Properties predicted by machine learning for real and hypothetical materials:

With ML-DFT-r2SCAN, we obtain for the Mg8Pt2Zn(20-1) surface (space group C2/m) a work function of 3.49 eV.
Calculations on the Hf2PbB(0001) surface (space group P6_3/mmc) with ML-DFT-r2SCAN yield a work function of 4.60 eV.
With ML-DFT-r2SCAN, we obtain for the La8Al2Sn(114) surface (space group Immm) a work function of 2.96 eV.
Calculations on the LiCa2Pd3(0001) surface (space group R-3m) with ML-DFT-r2SCAN yield a work function of 2.62 eV.
Calculations on the AlTc2B(150) surface (space group Cmcm) with ML-DFT-r2SCAN yield a work function of 4.67 eV.
With ML-DFT-r2SCAN, we obtain for the HfCo2Al5(301) surface (space group I4/mmm) a work function of 4.53 eV.
Calculations on the SnRuP(010) surface (space group P2_1/c) with ML-DFT-r2SCAN yield a work function of 4.60 eV.
Calculations on the (130) face of lanthanum digermanide (LaGe2) (space group Cmmm) with ML-DFT-r2SCAN yield a work function of 3.65 eV.
With ML-DFT-r2SCAN, we obtain for the (10-1) surface of Sc4Zr5C3N6 (space group C2/m) a work function of 2.90 eV.
Calculations on the (110) surface of Li3LaIn4 (space group Im-3m) with ML-r2SCAN+rVV10 yield a work function of 3.56 eV.
Calculations on the LaYGa2Al2(10-11) surface (space group P-3m1) with ML-DFT-r2SCAN yield a work function of 3.42 eV.
Calculations on the (331) surface of Pd (space group Fm-3m) with ML-DFT-PBEsol yield a work function of 5.07 eV.
With ML-DFT-r2SCAN, we obtain for the ZrNbC2(0001) surface (space group R-3m) a work function of 2.98 eV.
Calculations on the (100) face of cerium monosilicide (CeSi) (space group I4_1/amd) with ML-r2SCAN+rVV10 yield a work function of 3.10 eV.
With ML-DFT-r2SCAN, we obtain for the (111) surface of PtGe2 (space group Cmce) a work function of 4.58 eV.
With ML-DFT-PBEsol, we obtain for the (10-11) face of vanadium phosphide (VP) (space group P6_3/mmc) a work function of 4.12 eV.